Estimates, from a fitted model

Columns: ML-estimated band-gap energy [eV]; ML-estimated Debye temperature [K]; ML-estimated melting point [kelvin]; ML-estimated elastic modulus [GPa]
Cd0.2In0.8Te0.05As0.95 = 0.41 231 1100 66
Rb0.85K0.15LuSe2 = 3.19 213 1700 61
Pr0.25Nd0.75ScO3 = 5.46 515 2300 218
Er0.6Eu0.4Cu3O3 = 1.98 282 1500 82
Na2O14P4Sr3 = 6.97 433 1400 78
Ba3Dy2P3.5As0.5S16 (Pbcn, No. 60) = 3.12 245 1300 43.9
AsB3O8Rb2 = 5.19 380 1100 67
Cd3Na2O12Se4 (P-1, No. 2) = 4.71 281 940 54